Formula & Space group & Method & Result \\
\hline
orthorhombic BaMg(CN$_2$)$_2$ & #61 & ML-HSE06 & electronic permittivity 3.18 \\
CuInTeS & I212121 & ML-r2SCAN & electronic permittivity 11.0 \\
orthorhombic cadmium vanadium nitride (Cd$_2$VN$_3$) & #54 & ML-r2SCAN & electronic permittivity 8.3 \\
AgCNH2O2 & I-42d & ML-HSE06 & electronic permittivity 2.93 \\
BaKSe3Y & No. 63 & ML-HSE06 & electronic permittivity 4.87 \\
HfHg6Ge2Se12 & Cc & ML-r2SCAN & electronic permittivity 9.0 \\
tetragonal Mo$_2$O$_3$(PO$_4$)$_2$ & #127 & ML-r²SCAN and PBEsol+U & electronic permittivity 3.61 \\
monoclinic NiB$_2$S$_4$O$_{16}$ & #14 & ML-HSE06 & electronic permittivity 2.45 \\
hexagonal indium aluminum oxide (InAl$_7$O$_{12}$) & #189 & ML-r2SCAN & electronic permittivity 3.30 \\
tetragonal Na$_3$CaTc$_3$WO$_{16}$ & #108 & ML-r2SCAN & electronic permittivity by r2SCAN 2.92 \\
TlFeV2O8 & C2/m & ML-r²SCAN+U and HSE06 & electronic permittivity 4.45 \\
triclinic Ba$_3$Ca$_4$CN$_2$O$_6$ & #2 & ML-HSE06 & electronic permittivity 3.65 \\
tetragonal calcium manganese phosphide (CaMn$_2$P$_2$) & #139 & ML-r2SCAN & electronic permittivity by r2SCAN 13.5 \\
trigonal rubidium francium tantalum oxide (RbFr$_3$Ta$_4$O$_{12}$) & #143 & ML-r2SCAN & electronic permittivity by r2SCAN 3.83 \\
LuO2 & C2/m & ML-HSE06 & electronic permittivity 3.71 \\
triclinic K$_2$Pd$_3$O$_6$(O$_2$) & #2 & ML-r²SCAN0 & electronic permittivity 5.12 \\
tetragonal sodium beryllium phosphide (NaBeP) & #129 & ML-r2SCAN & electronic permittivity by r2SCAN 6.44 \\
rhombohedral Be$_{10}$O$_7$N$_2$ & #160 & ML-HSE06 & electronic permittivity 3.22 \\
AgErP4O12 & P-1 & ML-r2SCAN & electronic permittivity 2.77 \\
triclinic C$_{16}$H$_{20}$CoO$_{10}$ & #2 & ML-HSE06 & electronic permittivity 2.75 \\
monoclinic sodium lithium beryllium telluride (NaLi$_5$BeTe$_4$) & #15 & ML-r2SCAN & electronic permittivity 4.99 \\
monoclinic gold aluminum tungsten oxide (AuAlWO$_6$) & #14 & ML-HSE06 & electronic permittivity 4.77 \\
cubic tin germanide (Sn$_3$Ge$_{20}$) & #223 & ML-HSE06 & electronic permittivity 16.8 \\
monoclinic Sr$_8$Ti$_4$AlV$_3$O$_{24}$ & #12 & ML-r²SCAN+U and HSE06 & electronic permittivity 5.25 \\
monoclinic SnTi$_2$O$_2$(SbO$_4$)$_2$ & #14 & ML-r²SCAN and HSE06 & electronic permittivity 4.87 \\
monoclinic Ag$_2$Ga$_2$Te$_3$S & #5 & ML-r2SCAN & electronic permittivity 9.0 \\
orthorhombic NBiO$_4$ & #52 & ML-HSE06 & electronic permittivity 4.09 \\
monoclinic cesium potassium niobium oxide (CsKNb$_2$O$_6$) & #10 & ML-r2SCAN & electronic permittivity 3.93 \\
natisite-type Li$_2$TiGeO$_5$ & - & ML-r2SCAN & electronic permittivity 3.52 \\
orthorhombic calcium tungsten oxide (Ca$_2$WO$_4$) & #64 & ML-HSE06 & electronic permittivity 4.93 \\
cubic calcium zirconium fluoride (CaZrF$_6$) & #225 & ML-HSE06 & electronic permittivity 1.86 \\
SrBrF & P4/nmm & ML-r2SCAN & electronic permittivity 2.99 \\